Estimates for ideal, clean interfaces

When RuO2 (110) (P4_2/mnm) on top of PdGa (100) (P2_13) is calculated with ML-predicted r²SCAN+rVV10, the interface separation energy is 1.67 J m-2.